| compound | space group | method | result |
|---|---|---|---|
| Rh2SnIn | P4/n, tetragonal | ML-r2SCAN meta-GGA | volume per atom 17.0 Å^3/atom |
| Ru13Ga5 | C2/m | ML-r2SCAN meta-GGA | vm 3.58 km/s |